Learned estimates of DFT results for possibly hypothetical materials:

Calculations on In₆Sb₃AsP₂ (C2/m, No. 12) with ML-r2SCAN+rVV10 yield a universal elastic anisotropy index of 0.9.

With ML-DFT (r2SCAN), we obtain for Al₄Ni₂Rh (Cmmm, No. 65) a universal elastic anisotropy index of 0.19.